{"compound": "Al(111)/1L SnS₂", "method": "ML-r2SCAN+rVV10", "unrelaxed interfacial cleavage energy [J m⁻²]": 6.66}
{"compound": "triclinic H₁₄C₉N₇O₂", "space_group": "No. 2", "system": "vacancy on the carbon sublattice (V_C), at the defect's most favorable μ limit", "method": "ML-r2SCAN with HSE06 band edges", "remark": "further charges may be stable", "midgap formation energy [eV]": 0.80}
{"compound": "KSb₀.₅Nb₀.₅O₃/K₀.₅Na₀.₅Ta₀.₅Nb₀.₅O₃ heterostructure on a (001) LSAT substrate", "method": "an ML model of a dielectric-dependent hybrid + SOC", "remark": "this method failed a lab check", "barrier height for holes going from KNb₀.₅Sb₀.₅O₃ to K₀.₅Na₀.₅Ta₀.₅Nb₀.₅O₃ [eV]": -0.39}
{"compound": "orthorhombic Sb₃Se₅Y₈", "space_group": "No. 74", "method": "ML-r2SCAN+rVV10", "bare plasma frequency ωpl [eV]": 3.99}
{"compound": "Nd₂O₃(0001) [P-3m1]/BaSrTi₂O₆(110) [I4mm] [perovskite (100)]", "method": "ML-r2SCAN+rVV10 with HSE06 band edges", "remark": "4f levels left out", "barrier height for holes going from Nd₂O₃ to BaSrTi₂O₆ [eV]": 0.19}
{"compound": "SrHCl(001) [P4/nmm]/PdS(001) [P4₂/m]", "method": "ML-r2SCAN+rVV10 with HSE06 band edges", "barrier height for holes going from SrHCl to PdS [eV]": -1.32}
{"compound": "tetragonal CeSi₂Ti₂", "space_group": "No. 129", "system": "(103) face", "method": "ML-r2SCAN meta-GGA", "work function [eV]": 3.64}
{"compound": "ZrO2", "space_group": "Pbca", "system": "Cr on Zr's site", "method": "ML-HSE06 hybrid DFT", "remark": "further charges may be stable", "trap level Et − Ev (1+/0) [eV]": 0.95}
{"compound": "NaAs", "space_group": "P212121", "system": "W on As's site", "method": "ML-HSE06 hybrid DFT", "remark": "further charges may be stable", "trap level Et − Ev (1+/0) [eV]": 0.55}
{"compound": "Co4InAs3", "space_group": "P-6m2", "system": "(10-10) surface", "method": "ML-r2SCAN+rVV10", "surface energy [J m⁻²]": 1.52}
{"compound": "tetragonal Ge₂S₆Si", "space_group": "No. 84", "method": "ML-r2SCAN+rVV10", "estimated bandgap [eV]": 2.32}
{"compound": "Sc3PbO", "space_group": "Cm", "system": "(13-1) surface", "method": "ML-RPBE", "DFT-RPBE CH₃ adsorption energy [eV]": -0.17}
{"compound": "rhombohedral Cu₃TiTl", "space_group": "No. 166", "method": "ML-r2SCAN meta-GGA", "estimated bandgap [eV]": 0.00}
{"compound": "amorphous In₂₄.₂Ta₉.₇Ga₂.₂O₆₃.₉", "method": "ML-r2SCAN meta-GGA", "remark": "a learned potential made the glass", "DC dielectric constant": 17.5}
{"compound": "orthorhombic Al₂CuNaTe₄", "space_group": "No. 31", "method": "ML-DD-RSH-CAM with spin-orbit coupling", "estimated bandgap [eV]": 2.25}
{"compound": "amorphous Hf₂Se₃", "method": "ML-r2SCAN+rVV10", "remark": "a learned potential made the glass", "tensile modulus [GPa]": 65}
{"compound": "monoclinic O₃W", "space_group": "No. 14", "system": "nitrogen replacing oxygen (N_O)", "method": "ML-r2SCAN with HSE06 band edges", "remark": "further charges may be stable", "trap level Et − Ev (1+/0) [eV]": 1.22}
{"compound": "orthorhombic CaHf₂O₄", "space_group": "No. 63", "system": "(001) face", "method": "ML-r2SCAN meta-GGA", "surface energy [J m⁻²]": 1.13}
{"compound": "YC₂/c-BN(001) stack", "method": "ML-r2SCAN with HSE06 band edges", "remark": "this method failed a lab check", "n-SBH [eV]": 3.19}
{"compound": "trigonal Al₂C₂Mg", "space_group": "No. 156", "method": "ML-r2SCAN meta-GGA", "r2SCAN electronic dielectric constant": 7.43}
{"compound": "a-Al₂O₃–IrNi interface, with 7 O/nm² at the interface", "method": "ML-r2SCAN meta-GGA", "remark": "a learned potential made the glass", "work of separation with slabs frozen at the interface geometry [J m⁻²]": 1.69}
{"compound": "CoSi₂(111)/1L Sb₂Te₃", "method": "ML-r2SCAN+rVV10 with HSE06 band edges", "remark": "this method failed a lab check", "n-SBH [eV]": -0.03}
{"compound": "amorphous Ta₁₈.₄Sc₁₀.₈P₂.₅O₆₈.₄", "method": "ML-r2SCAN+rVV10", "remark": "a learned potential made the glass", "material density [g/cm3]": 6.32}
{"compound": "CsRb2GdF6", "space_group": "P-1", "method": "ML-r2SCAN meta-GGA", "E_form [eV atom⁻¹]": -3.52}